Y15Mg6Al4Ni (space group P4/mmm)
functional: ML-r²SCAN
reflectance (633 nm): 54.6 %

GdHFCl (space group R3m, no. 160)
functional: ML-r2SCAN+rVV10 shifted to the HSE06 gap
direct absorption at 589 nm: 0.0 per μm

V2BiN (space group R-3m)
functional: ML-r²SCAN
remark: probably metallic, and in good metals electrons carry most of the heat
minimum lattice thermal conductivity: 0.787 W/(m K)

ReLa3O8 (space group Cmcm, no. 63)
functional: ML-r²SCAN
volume: 14.6 Å³/atom